the interface between Ti3Zr and amorphous HfO2 was studied in ML-r2SCAN (remark: a learned potential made the glass), where its work per unit area to separate the interface without relaxation equals 4.09 J/m2.
Within ML-r2SCAN, the interface between W3Ag and amorphous Al2O3 (remark: a learned potential made the glass) is found to have a work per unit area to separate the interface without relaxation of 1.25 J/m2.
the interface between crystalline Ti3Ir and amorphous HfO2, with 4.5 interfacial O atoms per nm² was studied in ML-r2SCAN (remark: a learned potential made the glass), where its work per unit area to separate the interface without relaxation equals 4.28 J/m2.
the interface between crystalline Mo3AlN4 and amorphous ZrO2 was studied in ML-r2SCAN (remark: a learned potential made the glass), where its work per unit area to separate the interface without relaxation equals 2.53 J/m2.
the interface between Ir3Ag and amorphous HfO2, with 4.5 interfacial O atoms per nm² was studied in ML-r2SCAN (remark: a learned potential made the glass), where its work per unit area to separate the interface without relaxation equals 2.30 J/m2.
the interface between InCu and amorphous HfO2 was studied in ML-r2SCAN (remark: a learned potential made the glass), where its work per unit area to separate the interface without relaxation equals 0.45 J/m2.
crystalline Nb3Al on amorphous ZrO2 with 2 O/nm² between them was studied in ML-r2SCAN (remark: a learned potential made the glass), where its work per unit area to separate the interface without relaxation equals 3.28 J/m2.
the interface between crystalline MoWC2 and amorphous ZrO2 was studied in ML-r2SCAN (remark: a learned potential made the glass), where its work per unit area to separate the interface without relaxation equals 1.54 J/m2.
the interface between crystalline Au3YN4 and amorphous HfO2, with 7 interfacial O atoms per nm² was studied in ML-r2SCAN (remark: a learned potential made the glass), where its work per unit area to separate the interface without relaxation equals 3.14 J/m2.
the interface between Lu3Si and amorphous ZrO2 was studied in ML-r2SCAN (remark: a learned potential made the glass), where its work per unit area to separate the interface without relaxation equals 4.55 J/m2.
Within ML-r2SCAN, the interface between MgPd and amorphous ZrO2 (remark: a learned potential made the glass) is found to have a work per unit area to separate the interface without relaxation of 1.87 J/m2.
Within ML-r2SCAN, the interface between Pt3Mo and amorphous Al2O3, with 4.5 interfacial O atoms per nm² (remark: a learned potential made the glass) is found to have a work per unit area to separate the interface without relaxation of 2.17 J/m2.
the interface between largely disordered Zn3Al and amorphous Al2O3 was studied in ML-r2SCAN (remark: a learned potential made the glass), where its work per unit area to separate the interface without relaxation equals 1.33 J/m2.
Within ML-r2SCAN, the interface between crystalline Ti3TaN4 and amorphous HfO2, with 4.5 interfacial O atoms per nm² (remark: a learned potential made the glass) is found to have a work per unit area to separate the interface without relaxation of 4.66 J/m2.
Within ML-r2SCAN, the interface between crystalline TiWN2 and amorphous HfO2 (remark: a learned potential made the glass) is found to have a work per unit area to separate the interface without relaxation of 2.35 J/m2.
Within ML-r2SCAN, the interface between NbMn and amorphous Al2O3 (remark: a learned potential made the glass) is found to have a work per unit area to separate the interface without relaxation of 2.56 J/m2.
the interface between LuW and amorphous Al2O3 was studied in ML-r2SCAN (remark: a learned potential made the glass), where its work per unit area to separate the interface without relaxation equals 3.43 J/m2.
Within ML-r2SCAN, the interface between La3Ti and amorphous Al2O3, with 2 interfacial O atoms per nm² (remark: a learned potential made the glass) is found to have a work per unit area to separate the interface without relaxation of 3.36 J/m2.
the interface between crystalline ZnMoC2 and amorphous Al2O3, with 2 interfacial O atoms per nm² was studied in ML-r2SCAN (remark: a learned potential made the glass), where its work per unit area to separate the interface without relaxation equals 2.27 J/m2.
Within ML-r2SCAN, the interface between crystalline Cu3Ta and amorphous HfO2 (remark: a learned potential made the glass) is found to have a work per unit area to separate the interface without relaxation of 2.65 J/m2.
Within ML-r2SCAN, the interface between crystalline BeC and amorphous Al2O3 (remark: a learned potential made the glass) is found to have a work per unit area to separate the interface without relaxation of 2.33 J/m2.
the interface between CdCo and amorphous Al2O3 was studied in ML-r2SCAN (remark: a learned potential made the glass), where its work per unit area to separate the interface without relaxation equals 0.48 J/m2.
Within ML-r2SCAN, the interface between CrTi and amorphous SiO2 (remark: a learned potential made the glass) is found to have a work per unit area to separate the interface without relaxation of 2.94 J/m2.
Within ML-r2SCAN, the interface between MnHf and amorphous ZrO2 (remark: a learned potential made the glass) is found to have a work per unit area to separate the interface without relaxation of 3.98 J/m2.